| formula | symmetry | method | remark | result |
|---|---|---|---|---|
| SrGa4Ta5 | P4/mmm | ML-r²SCAN | - | unscreened intraband plasma energy 3.96 eV |
| Ca3SnO(110)/Mg2Ge(110) stack | - | ML-r2SCAN+rVV10 | - | interface dipole -1.51 eV |
| Cu2InP | I41/amd | ML-r²SCAN | - | L* value 79.1 |
| Lu2N8Sc4W | Cm | ML-r²SCAN | - | electronic band gap at the r2SCAN level without SOC 0.80 eV |
| BaO8SiV2 | P-3 | ML-r²SCAN | - | elastic anisotropy index Aᵁ 0.91 |
| CdMg8O6Se4 | R3m | ML-r2SCAN+rVV10 and r2SCAN | - | m_pol (holes) 2.49 m₀ |
| Bi2PdRuZr2 | I-42d | ML-r2SCAN shifted to the HSE06 gap | - | birefringence in the long-wavelength limit 0.0112 |
| CuAu(101) on MoN(10−11) (δ-MoN structure) | - | ML-r2SCAN+rVV10 | this method failed a lab check | contact angle 27 degrees |